ML-r2SCAN gives tetragonal Sr2InO3Cl (P4/nmm) a predicted band gap of 2.83 eV. ML-r2SCAN gives monoclinic Eu2CdOsO6 (P2_1/c) a predicted band gap of 0.00 eV. ML-r2SCAN+rVV10 gives tetragonal CsAg2Te2P (P-42m) a predicted band gap of 0.14 eV. ML-r2SCAN predicts that rhombohedral Nb3Sn2C2 (R-3m) has a predicted band gap of 0.00 eV.